{"compound": "tetragonal CoRhAl2", "space_group": "P4/mmm, #123", "method": "ML-r2SCAN", "spectral reflectance R(λ) at 550 nm [%]": 46.6}
{"compound": "La31Pb", "space_group": "Pm-3m", "method": "ML-r2SCAN", "spectral reflectance R(λ) at 550 nm [%]": 71.7}
{"compound": "AuIn5", "space_group": "P4/mmm", "method": "ML-r2SCAN", "spectral reflectance R(λ) at 550 nm [%]": 89.0}
{"compound": "BaCu2Ti4", "space_group": "Immm", "method": "ML-r2SCAN", "spectral reflectance R(λ) at 550 nm [%]": 53.9}
{"compound": "monoclinic DyMgGa3Cu2Hg2", "space_group": "C2/m, #12", "method": "ML-r2SCAN", "spectral reflectance R(λ) at 550 nm [%]": 63.8}
{"compound": "tetragonal MgTaBi", "space_group": "P4/nmm, #129", "method": "ML-r2SCAN", "spectral reflectance R(λ) at 550 nm [%]": 48.2}
{"compound": "tetragonal CuAg4Al5", "space_group": "P4/mmm, #123", "method": "ML-r2SCAN", "spectral reflectance R(λ) at 550 nm [%]": 73.3}
{"compound": "cubic CoBe2Ge", "space_group": "Fm-3m, #225", "method": "ML-r2SCAN", "spectral reflectance R(λ) at 550 nm [%]": 50.1}